Machine-learning estimates, not calculations

| Crystal | Space group | System | Theory | Hopping barrier for long-range diffusion [eV] |
|---|---|---|---|---|
| HfO2 | P21/c | Cd_Hf + V_Hf complex with charge -6, monoclinic | estimated r2SCAN | 2.36 |